Approximate values from a learned model for materials that may not exist (not calculations).

1. Ag1 Bi1 Mo1 O12 Sc3 Ta1 in #2: ML-HSE06 high-frequency dielectric constant 4.99
2. CaSnO3 in P-1: ML-r²SCAN ε_elec from r2SCAN 3.51